Q: What does ML-r2SCAN give for Mg₃CrIn₆SiSn₃ (space group P3m1)?
A: The ε_2 at 2 eV excluding the intraband (Drude) term is 32.

Q: What does ML-r2SCAN give for CaMg₂Si₂ (space group I4/mmm)?
A: The ε_2 at 2 eV excluding the intraband (Drude) term is 21.

Q: What does ML-r2SCAN give for Os3Mg2 (space group R-3m)?
A: The ε_2 at 2 eV excluding the intraband (Drude) term is 28.

Q: What does ML-r2SCAN give for Nb3Sb3Mo4S12 (space group I4/mmm)?
A: The ε_2 at 2 eV excluding the intraband (Drude) term is 13.

Task: estimate the ML-r2SCAN result for Rh₂TcAl (space group P4/mmm).
Answer: ε_2 at 2 eV excluding the intraband (Drude) term 32

Q: What does ML-r2SCAN give for LaYPd₄P₂ (space group P6̄m2)?
A: The ε_2 at 2 eV excluding the intraband (Drude) term is 11.

Task: estimate the ML-r2SCAN result for CuAu₆In (space group P4/mmm).
Answer: ε_2 at 2 eV excluding the intraband (Drude) term 5.2

Task: estimate the ML-r2SCAN result for Sc₆Al₆Co₂Ir₅ (space group P6̄m2).
Answer: ε_2 at 2 eV excluding the intraband (Drude) term 20

Q: What does ML-r2SCAN+rVV10 give for Ba2Ni4Ir2SO4 (space group P3m1)?
A: The ε_2 at 2 eV excluding the intraband (Drude) term is 9.

Task: estimate the ML-r2SCAN result for ordered BaPt₂Sn₁.₅Ge₀.₅ (space group P4̄m2).
Answer: ε_2 at 2 eV excluding the intraband (Drude) term 13

Task: estimate the ML-r2SCAN result for TaIrIn₂ (space group P4/mmm).
Answer: ε_2 at 2 eV excluding the intraband (Drude) term 20

Q: What does ML-r2SCAN give for Y2W7Zn (space group P-4m2)?
A: The ε_2 at 2 eV excluding the intraband (Drude) term is 24.

Q: What does ML-r2SCAN give for BaCa2Ga (space group Immm)?
A: The ε_2 at 2 eV excluding the intraband (Drude) term is 8.

Task: estimate the ML-r2SCAN result for Al₂Cu₃Ir (space group P6₃/mmc).
Answer: ε_2 at 2 eV excluding the intraband (Drude) term 18

Q: What does ML-r2SCAN give for K₂Au₇Bi (space group P4̄m2)?
A: The ε_2 at 2 eV excluding the intraband (Drude) term is 11.

Q: What does ML-r2SCAN give for Heusler Au₂MnAl?
A: The ε_2 at 2 eV excluding the intraband (Drude) term is 9.

Task: estimate the ML-r2SCAN result for Mo₃Zn₂In (space group Cmmm).
Answer: ε_2 at 2 eV excluding the intraband (Drude) term 25

Q: What does ML-r2SCAN give for B₁₃N₂ (space group Pnma)?
A: The ε_2 at 2 eV excluding the intraband (Drude) term is 1.2.

Q: What does ML-r2SCAN give for BaNiAuIn (space group P63/m)?
A: The ε_2 at 2 eV excluding the intraband (Drude) term is 12.

Q: What does ML-r2SCAN give for Y4Hf2Ni7Sn2Bi8 (space group C2)?
A: The ε_2 at 2 eV excluding the intraband (Drude) term is 21.

Q: What does ML-r2SCAN give for Pd₃Ca₂S₂ (space group P42₁2)?
A: The ε_2 at 2 eV excluding the intraband (Drude) term is 9.

Task: estimate the ML-r2SCAN result for Ca₄Pd₇Cu₆ (space group Im3̄m).
Answer: ε_2 at 2 eV excluding the intraband (Drude) term 15

Task: estimate the ML-r2SCAN+rVV10 result for La₅NiTe₂ (space group Pbam).
Answer: ε_2 at 2 eV excluding the intraband (Drude) term 11

Task: estimate the ML-r2SCAN result for Nb4ZnC2 (space group Cmcm).
Answer: ε_2 at 2 eV excluding the intraband (Drude) term 21